ML-DFT-r2SCAN predicts that hexagonal copper tantalum oxide (Cu3Ta7O19) [P63/m] has a hole mass of 3.9 m_e.
ML-r2SCAN+U predicts that triclinic chromium titanium fluoride (CrTiF6) [P-1] has a hole mass of 8.3 m_e.
ML-DFT-r2SCAN predicts that La2GaN3 [C2/c] has a hole mass of 1.26 m_e.
ML-DFT-r2SCAN gives K2Na2Mg3Br10 [I4/mmm] a hole mass of 2.92 m_e.
ML-r2SCAN+U predicts that monoclinic Pt3Si3O10 [C2/c] has a hole mass of 3.3 m_e.
ML-DFT-r2SCAN gives trigonal cesium protactinium arsenide (CsPaAs2) [P-3m1] a hole mass of 1.67 m_e.
ML-r2SCAN+rVV10 predicts that Tl2SrBr4 [Pm] has a hole mass of 1.38 m_e.
ML-r2SCAN+U predicts that orthorhombic magnesium scandium molybdenum oxide (MgScMoO4) [Imma] has a hole mass of 3.9 m_e.
ML-DFT-r2SCAN predicts that BaCa2O3 [P1] has a hole mass of 2.10 m_e.
ML-r2SCAN+rVV10 gives orthorhombic Ba2GeTe4 [Ama2] a hole mass of 0.86 m_e.
ML-r2SCAN+rVV10 predicts that trigonal CsCeTeSe [P-3m1] has a hole mass of 16.9 m_e.
ML-DFT-r2SCAN gives cubic KRa4Sb3O12 [Im-3m] a hole mass of 3.00 m_e.
ML-r2SCAN+U gives ZnScVO4 [Amm2] a hole mass of 7.2 m_e.
ML-r2SCAN+rVV10 predicts that tetragonal magnesium yttrium telluride (MgY2Te4) [I-42m] has a hole mass of 0.61 m_e.
ML-r2SCAN+rVV10 gives SiAs4Se8 [P-4] a hole mass of 1.29 m_e.
ML-r2SCAN+rVV10 gives monoclinic Ta2SiO7 [P2/c] a hole mass of 3.7 m_e.
ML-DFT-r2SCAN predicts that triclinic Gd2Si2O7 [P1] has a hole mass of 8.0 m_e.
ML-DFT-r2SCAN predicts that monoclinic Y2GeO5 [C2/c] has a hole mass of 4.4 m_e.
ML-DFT-r2SCAN predicts that Li3AgO2 [Ibam] has a hole mass of 1.00 m_e.
ML-r2SCAN+rVV10 gives monoclinic Rb5BrF4 [C2/m] a hole mass of 4.1 m_e.
ML-DFT-r2SCAN predicts that triclinic Cu5O2(VO4)2 [P-1] has a hole mass of 8.0 m_e.
ML-r2SCAN+rVV10 predicts that rhombohedral Y6TeRh2WO18 [R-3] has a hole mass of 7.4 m_e.
ML-r2SCAN+rVV10 predicts that tetragonal ZrSe2S8 [P-4n2] has a hole mass of 1.98 m_e.
ML-r2SCAN+rVV10 predicts that Li4ICl3 [Cc] has a hole mass of 2.74 m_e.
ML-r2SCAN+U+rVV10 gives NH4NiPO4·6H2O [Pmn21] a hole mass of 13.3 m_e.
ML-r2SCAN+rVV10 gives monoclinic C15H14BrN2O3V [Pc] a hole mass of 9.0 m_e.
ML-r2SCAN+rVV10 predicts that monoclinic potassium lithium bismuth chloride (KLiBiCl5) [C2/c] has a hole mass of 2.17 m_e.
ML-r2SCAN+rVV10 gives tetragonal Rb2TaSBr5 [I4mm] a hole mass of 1.54 m_e.
ML-r2SCAN+rVV10 gives trigonal Ca3PoTe2 [P-3m1] a hole mass of 0.57 m_e.
ML-r2SCAN+rVV10 gives monoclinic AgBTeSe [Cc] a hole mass of 0.50 m_e.
ML-r2SCAN+U gives trigonal LuFeCu4Hg3O10 [P312] a hole mass of 3.00 m_e.
ML-r2SCAN+rVV10 gives orthorhombic VAg3Se2SO [Cmm2] a hole mass of 0.73 m_e.